| Crystal | Symmetry | System | Method | Heat capacity weighted anharmonic linewidth percent of frequency |
|---|---|---|---|---|
| SbAsTeSe2 | R3m, rhombohedral | 300 K | ML-r²SCAN | 6.02 |
| Na4Al3Ge3O12Br | P-43n | at 300 K | ML-r²SCAN | 2.19 |
| GaGe6Sb3Se9S9 | Cmc21 | at 300 K | ML-r2SCAN+rVV10 | 2.21 |
| Rb2FeZr3O9 | P6_3/m, hexagonal | 300 K | ML-r²SCAN | 3.03 |
| Fe3BiO6 | R-3 | at 300 K | ML-r²SCAN | 3.92 |
| Sr6CrSn8O25 | Cmcm, orthorhombic | 300 K | ML-r2SCAN+rVV10 | 2.77 |
| ordered Mg0.8Cd0.2Te | I-4m2, tetragonal | 300 K | ML-r²SCAN | 1.09 |
| Ag4TiTe4 | I-42m, tetragonal | 300 K | ML-r2SCAN+rVV10 | 5.56 |
| H17C18N2O3 | Pna2_1, orthorhombic | 300 K | ML-r2SCAN+U | 4.62 |
| EuBi2O4Cl | P4/mmm | at 300 K | ML-r²SCAN | 2.50 |
| Ba9Sr2Si4O19 | I4mm, tetragonal | 300 K | ML-r²SCAN | 6.06 |
| Sr4SiAs4 | P42/nmc | at 300 K | ML-r2SCAN+rVV10 | 1.57 |
| CaNi2(PO4)2 | P2_1/c, monoclinic | 300 K | ML-r2SCAN+U | 2.34 |
| AgFeCr4S8 | F-43m, cubic | 300 K | ML-r²SCAN | 0.83 |
| Al2FeInS4 | I-42m, tetragonal | 300 K | ML-r²SCAN | 1.15 |
| Zn4GeSiS4 | R3m, rhombohedral | 300 K | ML-r²SCAN | 1.19 |
| Li2ZnTiO4 | Pc, monoclinic | 300 K | ML-r²SCAN | 1.60 |
| Ca2YNbO6 | I4_1/a, tetragonal | 300 K | ML-r²SCAN | 4.55 |
| La4VO8 | Pnma, orthorhombic | 300 K | ML-r²SCAN | 3.75 |
| KRaNa5AlAs11 | C222, orthorhombic | 300 K | ML-r²SCAN | 4.72 |
| Be6HfS8 | C2, monoclinic | 300 K | ML-r²SCAN | 0.85 |
| Li4Ni5O10 | P-1, triclinic | 300 K | ML-r2SCAN+U | 2.73 |
| Ba3Ga2Se6 | C2/c, monoclinic | 300 K | ML-r2SCAN+rVV10 | 2.97 |
| Rb2Se | Pnma, orthorhombic | 300 K | ML-r2SCAN+rVV10 | 5.88 |
| BaTa2O6 | Pnma, orthorhombic | 300 K | ML-r²SCAN | 2.30 |
| ZrH2S | R3m | at 300 K | ML-r²SCAN | 0.88 |
| Na3Cd2SbO6 | C2/m, monoclinic | 300 K | ML-r²SCAN | 3.08 |
| Bi3InSe6 | Cmc2_1, orthorhombic | 300 K | ML-r2SCAN+rVV10 | 6.57 |
| Na6MgGe3As10 | P-1, triclinic | 300 K | ML-r2SCAN+rVV10 | 3.40 |
| Sr5V3O12F | P63/m | at 300 K | ML-r²SCAN | 5.79 |
| CaMgTa2O6F2 | P-1, triclinic | 300 K | ML-r²SCAN | 2.75 |
| LiPt2SbS4 | I-4, tetragonal | 300 K | ML-r²SCAN | 1.64 |